Estimated by a model fitted to DFT

## wurtzite AlN, Mn_int in charge state 0
ML-r2SCAN results
rate-limiting migration barrier: 1.31 eV

## 2H-WSe2, Fe_i defect immediately neighbouring O substituting for Se
estimated HSE06 results
remark: shallow levels aren't counted
+2/+1 thermodynamic level (from VBM): 0.44 eV

## ZnS, Zr interstitial, q = +1, zinc-blende
surrogate r2SCAN results
hopping barrier for long-range diffusion: 1.32 eV

## alpha-quartz GeO2 in P3121, Cl_O-Sr_Ge pair
ML-predicted HSE06 results
pair binding energy at total charge -1: 2.36 eV

## 3C-SiC in F-43m, nearest-neighbor pair of a Sc atom occupying a Si site and substitutional B on the Si sublattice
ML-predicted HSE06 results
neutral-state association energy: 1.05 eV

## α-quartz SiO2, Y on Si's site next to interstitial Na
ML-predicted HSE06 results
binding energy (Fermi level at the valence band's top): -0.13 eV

## baddeleyite-type HfO2, nearest-neighbor pair of substitutional Mn on the Hf sublattice and K at a Hf site
estimated HSE06 results
binding energy with the Fermi level at the host's own trapped hole's level: 0.19 eV

## CaF2, +3 state of Au_i, fluorite-type
surrogate HSE06 results
migration barrier: 1.97 eV

## MgO in Fm-3m, Ni(Mg) diffusing via V(Mg) [-1], rock-salt
ML-estimated r2SCAN results
migration enthalpy: 2.15 eV

## crystalline InGaZnO4, with Ga and Zn ordered in rows, 1NN complex of the F-on-O substitution with the Ba-on-In substitution
estimated HSE06 results
reaction energy gain for Ba_In(+1) + F_O(+1) → Ba_In–F_O(+2): 0.2 eV

## cuprite (Cu2O), complex of the Si_Cu substitutional defect and interstitial Fe at nearest-neighbour separation
ML-HSE06 results
binding energy (positive if they attract) (Si_Cu(0) + Fe_i(0) → Si_Cu–Fe_i(0)): 1 eV

## α-Al2O3, Re on Al's site next to Re on Al's site
surrogate HSE06 results
remark: shallow levels aren't counted
position of the +3/+2 level above the VBM: 2.28 eV

## GaP, Ge_i with charge +2, zinc-blende
estimated HSE06 results
activation energy for migration: 1.46 eV

## zinc-blende ZnSe, interstitial As atoms [-1]
surrogate r2SCAN results
migration enthalpy: 0.7 eV

## β-Ga2O3, 1NN complex of the Cu interstitial with the C-on-Ga substitution
estimated HSE06 results
stabilization energy of the pair in C_Ga(+1) + Cu_i(+2) → C_Ga–Cu_i(+3): 0.4 eV

## SnO, N on interstitial sites [+1], tetragonal
ML-estimated HSE06 results
energy barrier for diffusion (excluding formation): 1.49 eV

## diamond cubic Si, 1NN complex of Ge occupying one Si site with a single Cl atom replacing Si
ML-predicted HSE06 results
remark: shallow levels aren't counted
+3/+2 ionization level above the VBM: 0.2 eV

## diamond, vacant C site paired with one Li atom in an interstitial position at nearest-neighbour distance
estimated HSE06 results
remark: shallow levels aren't counted
energy of the +1/0 transition below the conduction band bottom: 4.51 eV

## beta-Si3N4 in P63/m, 1NN complex of one As atom in place of a host Si atom with O at a site normally held by N
ML-HSE06 results
remark: shallow levels aren't counted
+2/0 level relative to the VBM: 1.63 eV

## wurtzite BeO, F at a site normally held by O next to the Ta_Be substitutional defect
estimated HSE06 results
neutral binding energy: 3.12 eV

## HfSiO4 in I41/amd, Sn_Si-Sn_Si complex
estimated HSE06 results
fixed-charge binding energy for Sn_Si(-2) + Sn_Si(-1) → Sn_Si–Sn_Si(-3): -0.18 eV

## monoclinic ZrO2 in P21/c, nearest-neighbour configuration of Zn substituting for Zr and a single Sr atom replacing Zr
ML-HSE06 results
pair binding energy for a Fermi level at the host's own trapped hole's level: 0.62 eV

## hexagonal BN, 1NN complex of C on the B sublattice with the Cu_B substitutional defect
ML-predicted HSE06 results
binding energy with the Fermi level at the conduction band's bottom: 0.48 eV

## Hf0.5Zr0.5O2 in hafnia's polar orthorhombic form, with Hf and Zr in alternate (001) planes, P in place of one Hf atom beside Be on the Zr site
ML-predicted HSE06 results
complex binding energy, Be_Zr(+2) + P_Hf(+1) → Be_Zr–P_Hf(+3): 0.88 eV